{"compound": "BaCuAs2O7", "space_group": "P21/c, #14", "method": "ML-r2SCANh", "remark": "without LO-TO splitting", "highest optical phonon frequency at Γ [cm⁻¹]": 935}
{"compound": "ABW-type CsAlSiO4", "method": "ML-r²SCAN", "remark": "without LO-TO splitting", "highest optical phonon frequency at Γ [cm⁻¹]": 1115}